Estimated by a model fitted to DFT

TiSb2 (101) [I4/mcm]/Na3OCl (100) [Pm-3m] stack / estimated r2SCAN+rVV10 (remark: this method failed a lab check: work of separation) / work of separation 1.38 J/m^2
Ca (100) [Fm-3m]/MgAu (110) [Pm-3m] stack / estimated r2SCAN+rVV10 / work of separation 1.62 J/m^2
I-42d CdGeAs2(110) on Fm-3m K2Te(110) / estimated r2SCAN+rVV10 / work of separation 0.49 J/m^2
ScPt3 (100) [Pm-3m]/NdCd (110) [Pm-3m] stack / estimated r2SCAN+rVV10 / work of separation 3.66 J/m^2